Estimates, from a fitted model

Each compound, then its ML-estimated bulk modulus B [GPa]
Ho5O7 (holmium oxide) = 150
P0.11TePb0.89 = 39
NaNd4FeSi2O12 = 140
Co0.94Sb0.06 (cobalt antimonide) = 170
R-3m Mg2.85Ta0.15MoNbO8.5 = 90
BaNi2O9 (barium nickel oxide) = 45
Sc0.47Zr0.53F3.5 (scandium zirconium fluoride) = 61
SGeO4 = 21